Estimated by a model fitted to DFT

rhombohedral Y2C(0001)/hexagonal Dy(10-10) interface by ML-predicted r2SCAN+rVV10 => W_sep 1.69 J/m²
Fm-3m Co2FeSi(111) on Pm-3m TmTl(111) by ML-predicted r2SCAN+rVV10 => W_sep 3.25 J/m²
P42/mnm TaO2(100) on Fm-3m CoSi2(111) by ML-predicted r2SCAN+rVV10 => W_sep 1.37 J/m²
cubic TaC(100)/HfO2(001) (Pbca) interface by ML-predicted r2SCAN+rVV10 (remark: this method failed a lab check: work of separation) => W_sep 1.86 J/m²
WC-type ZrTe(10-11)/α-GaGeTe(0001) interface by ML-predicted r2SCAN+rVV10 (remark: this method failed a lab check: work of separation) => W_sep 0.89 J/m²
tetragonal Ta5Ge3(110)/orthorhombic VB(001) interface by ML-predicted r2SCAN+rVV10 => W_sep 4.82 J/m²
cubic LaMg(110)/fcc Cu(100) interface by ML-predicted r2SCAN+rVV10 => W_sep 2.5 J/m²
P-62m Pt2Ge(10-10) on Fm-3m Co2FeAl(111) by ML-predicted r2SCAN+rVV10 => W_sep 3.9 J/m²
pyrite-type CuS2(110)/rock-salt LiF(100) interface by ML-predicted r2SCAN+rVV10 (remark: this method failed a lab check: work of separation) => W_sep 0.23 J/m²
P4/mbm Ta3B2(110) on P21/c LaTaO4(100) by ML-predicted r2SCAN+rVV10 (remark: this method failed a lab check: work of separation) => W_sep 1.81 J/m²
orthorhombic OsAs2(101)/tetragonal PrOI(001) interface by ML-predicted r2SCAN+rVV10 => W_sep 0.32 J/m²
Pnnm InS(100) on P4/nmm CaHI(001) by ML-predicted r2SCAN+rVV10 => W_sep 0.16 J/m²
Pm-3m ScAl3(110) on Fd-3m ZnCr2O4(110) by ML-predicted r2SCAN+rVV10 (remark: this method failed a lab check: work of separation) => W_sep 2.77 J/m²
rhombohedral CdCl2(0001)/rock-salt TmN(100) interface by ML-predicted r2SCAN+rVV10 => W_sep 0.4 J/m²
cubic OsSi(110)/rhombohedral AgScO2(01-12) interface by ML-predicted r2SCAN+rVV10 => W_sep 1.65 J/m²
tetragonal Ti5Te4(110)/tetragonal CuBSe2(110) interface by ML-predicted r2SCAN+rVV10 (remark: this method failed a lab check: work of separation) => W_sep 0.33 J/m²
Ag(001) bonded to Mo2N(101) (anti-anatase type) by ML-predicted r2SCAN+rVV10 (remark: this method has passed no lab check, and failed one on pairs that react) => W_sep 2.14 J/m²
P42/nmc Nb4O5(100) on Fd-3m Ge(110) by ML-predicted r2SCAN+rVV10 (remark: this method failed a lab check: work of separation) => W_sep 2.56 J/m²
tetragonal CuAl2(211)/fcc Pd(100) interface by ML-predicted r2SCAN+rVV10 => W_sep 4.83 J/m²
Mg(0001) bonded to Al-terminated Ta2AlC(0001) (211 MAX type) by ML-predicted r2SCAN+rVV10 (remark: this method has passed no lab check, and failed one on pairs that react) => W_sep 1.81 J/m²
orthorhombic Mo2C(010)/tetragonal Sr3SiO5(110) interface by ML-predicted r2SCAN+rVV10 (remark: this method failed a lab check: work of separation) => W_sep 1.75 J/m²
P-3m1 PdTe2(0001) on I41/amd Mg2NF(101) by ML-predicted r2SCAN+rVV10 (remark: this method failed a lab check: work of separation) => W_sep 0.53 J/m²
anti-ThCr2Si2-type Gd2BiO2(001)/TiSi2(111) (Fddd) interface by ML-predicted r2SCAN+rVV10 => W_sep 2.22 J/m²
W(110) bonded to IrO2(110) (rutile type) by ML-predicted r2SCAN+rVV10 (remark: this method has passed no lab check, and failed one on pairs that react) => W_sep 4.22 J/m²
fcc Cu(111)/half-Heusler ZrCoBi(110) interface by ML-predicted r2SCAN+rVV10 (remark: this method failed a lab check: work of separation) => W_sep 2.52 J/m²
α-Ti2Se(100)/hexagonal Tb(10-11) interface by ML-predicted r2SCAN+rVV10 => W_sep 2.9 J/m²
orthorhombic PtO2(100)/cubic ScPtSb(110) interface by ML-predicted r2SCAN+rVV10 => W_sep 3.59 J/m²
orthorhombic OsAs2(010)/hexagonal LiO(11-20) interface by ML-predicted r2SCAN+rVV10 => W_sep 0.87 J/m²
orthorhombic Co2Si(100)/cubic NaBr(110) interface by ML-predicted r2SCAN+rVV10 (remark: this method failed a lab check: work of separation) => W_sep 0.78 J/m²
cubic ThN(100)/orthorhombic YF3(111) interface by ML-predicted r2SCAN+rVV10 (remark: this method failed a lab check: work of separation) => W_sep 1.19 J/m²
Ni(111) on OsB2(110) (ruthenium diboride structure) by ML-predicted r2SCAN+rVV10 (remark: this method has passed no lab check, and failed one on pairs that react) => W_sep 4.12 J/m²
hexagonal AlB2(10-11)/orthorhombic Ba2PdF6(100) interface by ML-predicted r2SCAN+rVV10 (remark: this method failed a lab check: work of separation) => W_sep 1.53 J/m²